Learned estimates of DFT results:

We ran ML-r2SCAN+rVV10 and r2SCAN on Bi2Te3 [Imm2] and found that its maximum longitudinal piezoelectric coefficient e_33* is 0.44 C/m².

We ran ML-r2SCAN+U and HSE06 on Y₃FeO₆ [Cmc2₁, orthorhombic] and found that its maximum longitudinal piezoelectric coefficient e_33* is 0.22 C/m².

When Bi2MgMoO6 [R3] is calculated with ML-r2SCAN+U and HSE06, the maximum longitudinal piezoelectric coefficient e_33* is 4.22 C/m².

When Na2HfF6 [P-62m] is calculated with ML-r2SCAN, the maximum longitudinal piezoelectric coefficient e_33* is 0.28 C/m².

We ran ML-r2SCAN on Mg2Si5O12 [I222] and found that its maximum longitudinal piezoelectric coefficient e_33* is 0.13 C/m².

We ran ML-r2SCAN+rVV10 and r2SCAN on W2Se3S [P-6m2] and found that its maximum longitudinal piezoelectric coefficient e_33* is 0.02 C/m².

When Po₂NiGaS₆ [R3, rhombohedral] is calculated with ML-r2SCAN+U and HSE06, the maximum longitudinal piezoelectric coefficient e_33* is 1.77 C/m².

We ran ML-r2SCAN on Ag₂BeGeO₄ [I4̄2m, tetragonal] and found that its maximum longitudinal piezoelectric coefficient e_33* is 0.30 C/m².